{"formula": "Cu4Si2Se4SO", "sg": "P3m1", "xc": "ML-DFT-r2SCAN", "ΔE_f [eV/atom]": -0.54}
{"formula": "fcc Al", "case": "dilute Mo impurity", "xc": "ML-DFT-r2SCAN", "enthalpy of dissolution of the solute from its elemental form [eV]": -0.88}
{"formula": "In0.8125Al0.1875As/AlSb heterojunction on InP(001)", "xc": "ML-HSE06+SOC", "remark": "this method failed a lab check", "ΔE_c (AlSb relative to In0.8125Al0.1875As) [eV]": 0.79}
{"formula": "amorphous Hf81Sc19 oxide", "xc": "ML-r²SCAN+rVV10", "remark": "a learned potential made the glass", "density [g/cm^3]": 8.61}
{"formula": "CaZr3Ga8", "sg": "R3m", "xc": "ML-DFT-r2SCAN", "bulk modulus B [GPa]": 102}
{"formula": "LaHf4N6", "sg": "Cmcm", "xc": "ML-DFT-r2SCAN", "shear modulus [GPa]": 135}
{"formula": "NiMn2Se4", "sg": "Fd-3m", "case": "(331) surface", "xc": "ML-DFT-r2SCAN", "DFT-r2SCAN adsorption energy of atomic hydrogen [eV]": 0.00}
{"formula": "amorphous W60Ti24Hf16 oxide", "xc": "ML-r²SCAN+rVV10", "remark": "a learned potential made the glass", "modulus of elasticity [GPa]": 52.2}
{"formula": "Mg2Ti2O5Cl2", "sg": "I4/mmm", "xc": "ML-r²SCAN+rVV10", "shear modulus [GPa]": 41.1}
{"formula": "La(001) in contact with Ti-terminated Ti2AlC(0001) (211 MAX structure)", "xc": "ML-r²SCAN+rVV10", "remark": "this method failed a lab check", "separation work [J m-2]": 2.66}
{"formula": "CaAgSF", "sg": "P4/nmm", "xc": "ML-DFT-r2SCAN", "total (electronic + ionic) dielectric constant": 20.5}
{"formula": "P6422 TaSi2(10-10) on P-43m Cu3TaTe4(100)", "xc": "ML-r²SCAN+rVV10", "remark": "this method failed a lab check", "ideal work of separation (W_sep) [J m-2]": 1.47}
{"formula": "bcc Nb", "case": "dilute Co impurity", "xc": "ML-DFT-r2SCAN", "enthalpy of dissolution of the solute from its elemental form [eV]": 0.27}
{"formula": "H-terminated diamond(111)/Hf5Si3 interface", "xc": "ML-r²SCAN with HSE06 band edges", "remark": "this method failed a lab check", "n-type SBH [eV]": 4.72}
{"formula": "Be3ZnSe4", "sg": "P-43m", "xc": "ML-r²SCAN, quasi-harmonic to first order", "α_V/3 at 300 K (r2SCAN) [×10⁻⁶ K⁻¹]": 7.9}
{"formula": "Ac4H14N2O10Te2V2", "sg": "P-1", "xc": "ML-r²SCAN+U and r²SCAN+U+rVV10", "total (electronic + ionic) dielectric constant": 10.6}
{"formula": "Ba3Sn2", "sg": "P43212", "case": "Cr incorporated on the Sn sublattice (Cr_{Sn})", "xc": "ML-DD-RSH-CAM", "remark": "further charges may be stable", "(0/-1) thermodynamic transition level above the valence band edge [eV]": 0.38}
{"formula": "CsZnPO4", "sg": "Pna21", "xc": "ML-DFT-HSE06", "high-frequency dielectric constant ε_∞": 2.50}
{"formula": "Co(0001) in contact with Ta2O5(110) (B-type pentoxide structure)", "xc": "ML-r²SCAN+rVV10", "remark": "this method failed a lab check", "separation work [J m-2]": 1.30}
{"formula": "trigonal CaZn2P2(0001) on tetragonal PbTiO3(210)", "xc": "ML-r²SCAN+rVV10", "remark": "this method failed a lab check", "ideal work of separation (W_sep) [J m-2]": 1.09}
{"formula": "Rb3GeS3", "sg": "C2/c", "xc": "ML-r²SCAN+rVV10", "estimated band gap [eV]": 2.62}
{"formula": "BaSn0.25Ti0.75O3/Sr0.5Pb0.5HfO3 heterojunction on K0.5Na0.5TaO3(001)", "xc": "an ML model of a dielectric-dependent hybrid+SOC", "remark": "this method failed a lab check", "ΔE_c (Sr0.5Pb0.5HfO3 relative to BaSn0.25Ti0.75O3) [eV]": 1.19}
{"formula": "GaCrMoO6", "sg": "P42nm", "xc": "ML-r²SCAN+U", "remark": "without LO-TO splitting", "maximum zone-center phonon frequency (no LO-TO splitting) [cm^-1]": 834}
{"formula": "SrLa2B2O7", "sg": "I4/mmm", "xc": "ML-DFT-r2SCAN", "m_h [m_e]": 2.08}